Neural-network predictions (not first-principles results):

formula	theory	remark	static relative permittivity
non-crystalline Si32.7Ba1O66.3	ML-r2SCAN	a learned potential made the glass	4.18
non-crystalline Ta21.6In9.7O68.7	ML-r2SCAN	a learned potential made the glass	17.8
non-crystalline Si22.1Y12.1La1.4O64.4	ML-r2SCAN	a learned potential made the glass	9.1
non-crystalline Y27.6Al12.4O60	ML-r2SCAN	a learned potential made the glass	15.6
non-crystalline Y14.4Hf11.4La7Si4.1O63.1	ML-r2SCAN	a learned potential made the glass	18.6
non-crystalline Mg36Zn7.3Ga5.4O51.3	ML-r2SCAN	a learned potential made the glass	10.5
non-crystalline Zn29.8Ta11.6O58.7	ML-r2SCAN	a learned potential made the glass	15.9
non-crystalline germanium-silicon-arsenic (32 at.% Ge, 45 at.% Si and 23 at.% As)	ML-r2SCAN	a learned potential made the glass	16.7
non-crystalline Al17.3Hf13.6Zr10.3O29.4N29.4	ML-r2SCAN	a learned potential made the glass	19.5
non-crystalline Ga17.4Zn14.3W7O61.3	ML-r2SCAN	a learned potential made the glass	11.8
non-crystalline Nb21.4Sc10.1O68.6	ML-r2SCAN	a learned potential made the glass	22.8
amorphous Si58As37Te5 oxide	ML-r2SCAN	a learned potential made the glass	5.31
non-crystalline Si24.7Li9.2Na8O58.1	ML-r2SCAN	a learned potential made the glass	5.65
non-crystalline zirconium-nitrogen (67 at.% Zr and 33 at.% N, 2.608 g/cc)	ML-r2SCAN	a learned potential made the glass	17.8
non-crystalline SiCN:H (33 at.% Si, 15 at.% C, 21 at.% N and 31 at.% H, 2.465 g/cc)	ML-r2SCAN	a learned potential made the glass	7.48
amorphous Si56Al26Ti18 oxide	ML-r2SCAN	a learned potential made the glass	6.09